ML estimates for materials that may not exist:

[ML-r2SCAN] La3O2 [R-3m]: ΔEf = -2.35 eV atom⁻¹
[ML-r²SCAN+rVV10] amorphous Si48Al39La13 oxynitride with 53% N (remark: a learned potential made the glass): material density = 3.60 g/cm^3
[ML-r²SCAN+rVV10] AlNa6As3(11-20) surface [P63/m]: ionization energy = 2.67 eV
[ML-r2SCAN] RhPd3Te2 [P-6m2], neutral Rh vacancy, Rh-rich: formation enthalpy = -0.07 eV
[ML-r2SCAN] ZnMg8N6 [P63/mcm] (remark: without LO-TO splitting): highest phonon wavenumber at q = 0 (without LO–TO splitting) = 669 cm⁻¹
[ML-r²SCAN+rVV10] amorphous Te56Sn44 oxide (remark: a learned potential made the glass): E_form = -1.40 eV atom⁻¹
[ML-r2SCAN] amorphous SiO2/HfO2 interface modified by an oxide layer of 75 at.% Sn and 25 at.% Gd on a cation basis (remark: a learned potential made the glass; this method failed a lab check; the HfO2 is largely crystalline): threshold-voltage change (ΔVTH) = -0.120 V
[ML-r2SCAN] Ga2Co3Cr3(11-20) surface [R3m]: r²SCAN adsorption energy of F = -1.49 eV